Surrogate-model predictions

ML-r2SCAN predicts that the +2 state of diffusing Fe interstitials in WSe2 (bulk 2H) has a hopping barrier for long-range diffusion of 1 eV. ML-predicted r2SCAN gives Co_int, q = +3 in Si2N2O in Cmc21 (orthorhombic) a migration barrier of 0.68 eV. ML-estimated HSE06 predicts that the Sr_Al substitutional defect in the first coordination shell of substitutional Cl on the O site in alpha-Al2O3 in R-3c has a binding energy of the complex formed via Cl_O(+1) + Sr_Al(+2) → Cl_O–Sr_Al(+3) of 0.3 eV. surrogate HSE06 gives the Sr_Zr-W_Zr complex in HfZrO4 in Pc (an ordered alloy) a binding energy (positive if they attract) (between neutral defects) of 5.13 eV. estimated HSE06 predicts that the Be interstitial with one Sr atom in place of a host Zn atom as its nearest neighbour in InGaZnO4 in P2/m (an ordered alloy) has a binding energy associated with Sr_Zn(0) + Be_i(+2) → Sr_Zn–Be_i(+2) of 0.15 eV. surrogate HSE06 gives interstitial F next to interstitial N in h-BN in P63/mmc (remark: shallow levels aren't counted) a ε(-2/-4) − E_V of 5.26 eV. estimated r2SCAN predicts that As_int(+3) in silicon has an energy barrier for diffusion (excluding formation) of 1.32 eV. ML-HSE06 gives K on Mg's site next to Sc on Mg's site in rock-salt MgO a E_B (neutral) of 6 eV. surrogate HSE06 gives a complex of Ga in place of one Si atom and Sc on the Si site in β-Si3N4 (remark: shallow levels aren't counted) a +1/0 ionization level above the VBM of 0.05 eV. ML-HSE06 gives a nearest-neighbor pair of substitutional sodium on the indium sublattice and a fluorine atom occupying an oxygen site in cubic In2O3 (remark: shallow levels aren't counted) a +1/0 ionization level above the VBM of 0.53 eV. ML-HSE06 gives a complex of Sc substituting for Sn and Y replacing a Sn atom in α-SnO an energy released by the reaction Sc_Sn(+1) + Y_Sn(+1) → Sc_Sn–Y_Sn(+2) of -0.13 eV. ML-predicted HSE06 predicts that Lu on Si's site next to interstitial Na in α-quartz SiO2 has a binding energy (positive if they attract) (Lu_Si(0) + Na_i(+1) → Lu_Si–Na_i(+1)) of 0.63 eV. surrogate HSE06 gives a Cr interstitial next to an extra, interstitial H atom in zinc-blende GaAs a binding energy of the +1 complex of 1.06 eV. ML-HSE06 predicts that the Ga_Al-K_i pair in rhombohedral perovskite LaAlO3 has a binding energy for E_F pinned at the conduction band's bottom of 0.1 eV. ML-predicted HSE06 gives Lu at a Si site next to Nb on the Si site in hafnon (HfSiO4) a complex binding energy, Lu_Si(0) + Nb_Si(+1) → Lu_Si–Nb_Si(+1) of 0.26 eV. ML-estimated HSE06 predicts that the first-neighbour pair formed by an extra Cu atom between lattice sites and F occupying one O site in baddeleyite-type HfO2 has a binding energy with pair and constituents neutral of 1.45 eV. estimated HSE06 gives the Na_i defect and the Al_Si substitutional defect side by side in zircon, ZrSiO4 (remark: shallow levels aren't counted) a ε(0/-2) above the valence band maximum of 6.24 eV. ML-estimated HSE06 predicts that substitutional C on the La sublattice next to F in place of one O atom in A-La2O3 has a binding energy of the neutral pair of 2.34 eV. estimated HSE06 predicts that a Cr atom at an interstitial site beside substitutional K on the Al sublattice in wurtzite AlN in P63mc (remark: shallow levels aren't counted) has a +2/+1 level, VBM-referenced of 1 eV. ML-predicted r2SCAN gives Ta_C bound to a nearest-neighbour C vacancy, q = 0 in SiC (4H) a migration energy of 5.41 eV. ML-HSE06 predicts that the nearest-neighbour pair of an extra H atom between lattice sites and a single Mn atom replacing Zr in monoclinic ZrO2 has a binding energy (positive if they attract) (Mn_Zr(+2) + H_i(+1) → Mn_Zr–H_i(+3)) of -0.16 eV. ML-predicted HSE06 predicts that substitutional Mn on the Ga site as a nearest neighbour of one P atom in place of a host Ga atom in wurtzite GaN has a reaction energy gain for Mn_Ga(0) + P_Ga(+2) → Mn_Ga–P_Ga(+2) of 0.29 eV. surrogate HSE06 gives the Sr-on-Ga substitution next to an extra Fe atom between lattice sites in beta-Ga2O3 in C2/m (remark: shallow levels aren't counted) a transition level above valence band (+2/+1) of 0.31 eV. ML-predicted HSE06 predicts that Ge substituting for Ga next to a vacancy on the Ga site in zinc-blende GaSb (remark: shallow levels aren't counted) has a transition level above valence band (0/-1) of 0.09 eV. ML-predicted HSE06 gives the first-neighbour pair formed by interstitial Cl and Mg on the Sc sublattice in bixbyite Sc2O3 a binding energy (positive if they attract) (Fermi level at mid-gap) of 0.86 eV. ML-estimated HSE06 gives the 1NN complex of substitutional Lu on the Zn site with Al occupying one Zn site in wurtzite ZnO in P63mc a neutral complex dissociation energy of -0.43 eV. ML-estimated HSE06 predicts that a Ni_i interstitial beside an extra, interstitial hydrogen atom in anatase (TiO2) (remark: shallow levels aren't counted) has a depth of the +2/+1 level below the CBM of 0.54 eV. ML-estimated HSE06 predicts that an extra O atom between lattice sites directly beside Zn substituting for Ge in germanium has a pair binding energy (Zn_Ge(-2) + O_i(0) + h⁺ → Zn_Ge–O_i(-1)) of 0.13 eV. estimated HSE06 predicts that a Ni_i interstitial beside Re in place of one W atom in bulk 2H-WS2 has a complex binding energy for total charge 0 of 0.13 eV.